Surrogate-model predictions

Compound	Theory	Remark	Work of separation [J/m²]
cubic GaP(100) on tetragonal Sr<sub>3</sub>Ti<sub>2</sub>O<sub>7</sub>(001)	ML-estimated r2SCAN+rVV10	-	1.2
cubic NbC(100) on cubic MgAu(111)	ML-estimated r2SCAN+rVV10	-	1.5
orthorhombic YF<sub>3</sub>(111) on cubic Li<sub>2</sub>Te(110)	ML-estimated r2SCAN+rVV10	-	1
tetragonal CuGaS<sub>2</sub>(101) on trigonal ZrS<sub>2</sub>(0001)	ML-estimated r2SCAN+rVV10	-	0.3
Fm-3m MnSe(100) on P-3m1 Er2O2Se(01-11)	ML-estimated r2SCAN+rVV10	-	1
orthorhombic KNbO<sub>3</sub>(100) on orthorhombic PdSe<sub>2</sub>(001)	ML-estimated r2SCAN+rVV10	-	0.3
cubic TiIr<sub>3</sub>(111) on NaCl-type NdSb(100)	ML-estimated r2SCAN+rVV10	-	2.7
tetragonal CuAl<sub>2</sub>(110) on anti-ThCr2Si2-type La<sub>2</sub>BiO<sub>2</sub>(101)	ML-estimated r2SCAN+rVV10	-	1.4
Cu<sub>3</sub>Au(111) in contact with Li-ended γ-LiAlO2-type LiAlO<sub>2</sub>(101)	ML-estimated r2SCAN+rVV10	this method failed a lab check: a work of adhesion's change between two substrates	0.6
orthorhombic CoGe<sub>2</sub>(110) on orthorhombic BaSiO<sub>3</sub>(001)	ML-estimated r2SCAN+rVV10	this method failed a lab check: work of separation	0.9
P63/m Nb3Se4(10-10) on Fm-3m Cs2PtCl6(110)	ML-estimated r2SCAN+rVV10	this method failed a lab check: work of separation	1
tetragonal CaHCl(001) on cubic CdTe(110)	ML-estimated r2SCAN+rVV10	-	0.2
orthorhombic HfSi(210) on cubic BeSe(100)	ML-estimated r2SCAN+rVV10	this method failed a lab check: work of separation	1.4
monoclinic GdNbO<sub>4</sub>(010) on cubic Sc<sub>4</sub>C<sub>3</sub>(110)	ML-estimated r2SCAN+rVV10	-	1.7
orthorhombic RuB<sub>2</sub>(110) on face-centered cubic Ni(100)	ML-estimated r2SCAN+rVV10	-	4.5
C2/m Ni3Sn4(100) on R-3m MgCN2(01-12)	ML-estimated r2SCAN+rVV10	this method failed a lab check: work of separation	0.9
rhombohedral Y<sub>2</sub>C(10-14) on cubic ZrN(100)	ML-estimated r2SCAN+rVV10	-	2
cubic SrTl(100) on fcc Co(100)	ML-estimated r2SCAN+rVV10	-	2.3
Pm-3m HoMg(110) on Cmcm CaPtO3(110)	ML-estimated r2SCAN+rVV10	this method failed a lab check: work of separation	6
Pa-3 PtAs2(110) on Fm-3m HfO2(110)	ML-estimated r2SCAN+rVV10	-	1
tetragonal Mo<sub>5</sub>Si<sub>3</sub>(100) on cubic K<sub>2</sub>SnCl<sub>6</sub>(100)	ML-estimated r2SCAN+rVV10	this method failed a lab check: work of separation	1.2
hexagonal TaB<sub>2</sub>(0001) on rhombohedral TlSbTe<sub>2</sub>(0001)	ML-estimated r2SCAN+rVV10	this method failed a lab check: work of separation	1.1
orthorhombic ZrPtGe(100) on orthorhombic LaRh(010)	ML-estimated r2SCAN+rVV10	-	2.5
Cu(001) in contact with Si<sub>3</sub>N<sub>4</sub>(0001) (α-silicon nitride type)	ML-estimated r2SCAN+rVV10	this method failed its lab check	1.9
cubic ErSb(100) on half-Heusler ZrCoBi(110)	ML-estimated r2SCAN+rVV10	this method failed a lab check: work of separation	1.7
I4/mmm TaNi2(001) on Pm-3m ScAl3(110)	ML-estimated r2SCAN+rVV10	-	3.9
Zn(0001) in contact with scheelite-type LiYF<sub>4</sub>(101)	ML-estimated r2SCAN+rVV10	this method failed a lab check: a work of adhesion's change between two substrates	0.3
orthorhombic Cu<sub>3</sub>Sn(001) on trigonal Ni<sub>2</sub>In<sub>3</sub>(01-11)	ML-estimated r2SCAN+rVV10	-	1.8
P-3m1 Ta2C(10-10) on R32 Ni3Se2(10-11)	ML-estimated r2SCAN+rVV10	-	3.5
hexagonal Pt<sub>2</sub>Ge(10-10) on cubic CsCl(110)	ML-estimated r2SCAN+rVV10	this method failed a lab check: work of separation	0.5
antiperovskite Ti<sub>3</sub>AlC(100) on cubic CoAl<sub>2</sub>O<sub>4</sub>(100)	ML-estimated r2SCAN+rVV10	this method failed a lab check: work of separation	3.2
Fm-3m LaSb(100) on Fm-3m HfN(100)	ML-estimated r2SCAN+rVV10	-	1.4